A fitted model's guesses for materials that may not exist:

According to ML-DFT (r2SCAN), Y4HfTi2Sn (#119) has a Drude plasma frequency of 1.80 eV.
According to ML-DFT (r2SCAN), AlGeCN (F-43m) has a hole effective mass m_h* of 0.74 m₀.